These calculated values have been blurred a little, so none is exact

{"compound": "monoclinic ZrO2", "space_group": "P21/c", "system": "yttrium atom occupying a zirconium site paired with a missing oxygen atom", "method": "approximate HSE06", "transition level above valence band (0/-1) [eV]": 4.45}